# Machine-learning estimates for materials that may not exist

According to ML-r²SCAN+U, monoclinic Mo₂Mg₃Si₄O₁₄ (space group C2/c, monoclinic) has a hole DOS effective mass of 9.4 m_e.
According to ML-r²SCAN+U, triclinic Al₂Ti₃WP₆O₂₄ (space group P1, triclinic) has a hole DOS effective mass of 14.1 m_e.